{"formula": "amorphous Cu33Zr21Ni29P17", "xc": "ML-r2SCAN", "remark": "a learned potential made the glass", "density [g/cm^3]": 7.59}
{"formula": "β-In0.25Ga1.75O3/β-Al1.5In0.5O3 heterojunction grown on β-AlGaO3(010)", "xc": "an ML model of a dielectric-dependent hybrid+SOC", "remark": "this method failed a lab check", "band offset VBM(β-In0.25Ga1.75O3) − VBM(β-Al1.5In0.5O3) [eV]": 0.22}
{"formula": "V5W6Mo(105)", "sg": "Immm, #71", "xc": "ML-PBEsol", "work function [eV]": 4.64}
{"formula": "N dissolved in Rh at 550 K", "xc": "ML-r2SCAN", "segregation free energy at grain boundaries (ΔF_seg) [eV]": -0.91}